Machine-learning estimates, not calculations

the fcc silver(110)/ε-Cu₁₅Si₄(110) interface was studied in ML-predicted r2SCAN+rVV10, where its work of separation equals 2.44 J/m2.